Yb4Sm2Ga2GePd9 (R-3m) | ML-r²SCAN | interband ε2 (5 eV): 6.7
Ca$_3$Ir$_2$In (Immm) | ML-r²SCAN | interband ε2 (5 eV): 4.8
Ba$_3$ScUS$_6$ (Cmm2) | ML-r²SCAN | interband ε2 (5 eV): 5.6
Sr$_3$Cu$_2$Ba$_2$ (Cmmm) | ML-r²SCAN | interband ε2 (5 eV): 2.0
La$_6$AsN$_2$S$_2$ (C2/m) | ML-r²SCAN | interband ε2 (5 eV): 6.2
Mg5In4Pt (Amm2) | ML-r²SCAN | interband ε2 (5 eV): 2.2
Hf$_4$Al$_4$Ga$_3$Ni$_4$Ir (F$\bar{4}$3m) | ML-r²SCAN | interband ε2 (5 eV): 12
Cr$_3$Sn$_2$ (C2/c) | ML-r²SCAN | interband ε2 (5 eV): 10